# Values estimated by a neural network for possibly hypothetical materials

With ML-r²SCAN+rVV10, we obtain for AgHg2AlTe4 (Pmn2_1) (temperature: 300) a directionally averaged lattice thermal conductivity κ_l at 300 K for a monoisotopic composition (Peierls–Boltzmann equation, r2SCAN) of 0.5 W/m-K.
Calculations on Rb2GeSe3 (P-1) with ML-r²SCAN+rVV10 yield a directionally averaged lattice thermal conductivity κ_l at 300 K for a monoisotopic composition (Peierls–Boltzmann equation, r2SCAN) of 0.5 W/m-K.
Calculations on Ba4Zr3GeSe12 (Amm2) (at 300 K) with ML-DFT (r2SCAN) yield an isotopically pure lattice thermal conductivity of 0.9 W/m-K.
With ML-DFT (r2SCAN), we obtain for CrSO4 (P2_1/c) (for T = 300 K) an isotopically pure lattice thermal conductivity of 3 W/m-K.
With ML-DFT (r2SCAN), we obtain for KBa4B3N6 (Im-3m) (temperature: 300) a directionally averaged lattice thermal conductivity κ_l at 300 K for a monoisotopic composition (Peierls–Boltzmann equation, r2SCAN) of 1.9 W/m-K.
Calculations on Ca4AsNS (I4mm) (for T = 300 K) with ML-DFT (r2SCAN) yield an isotopically pure lattice thermal conductivity of 2.2 W/m-K.
Calculations on MnFe2S4 (I-42m) with ML-DFT (r2SCAN) yield a directionally averaged lattice thermal conductivity κ_l at 300 K for a monoisotopic composition (Peierls–Boltzmann equation, r2SCAN) of 11 W/m-K.
Calculations on Na2Sr4Al2CdP8 (P2_1/m) with ML-DFT (r2SCAN) yield a directionally averaged lattice thermal conductivity κ_l at 300 K for a monoisotopic composition (Peierls–Boltzmann equation, r2SCAN) of 2.1 W/m-K.
With ML-DFT (r2SCAN), we obtain for SrHBr (P4/nmm) (for T = 300 K) an isotopically pure lattice thermal conductivity of 3 W/m-K.
Calculations on LuCdAgHgS4 (C2/c) with ML-DFT (r2SCAN) yield a directionally averaged lattice thermal conductivity κ_l at 300 K for a monoisotopic composition (Peierls–Boltzmann equation, r2SCAN) of 0.7 W/m-K.
Calculations on MgGeAsP (Cc) (temperature: 300) with ML-DFT (r2SCAN) yield a directionally averaged lattice thermal conductivity κ_l at 300 K for a monoisotopic composition (Peierls–Boltzmann equation, r2SCAN) of 16 W/m-K.
Calculations on AgSc5Se8 (F-43m) (for T = 300 K) with ML-DFT (r2SCAN) yield an isotopically pure lattice thermal conductivity of 2.3 W/m-K.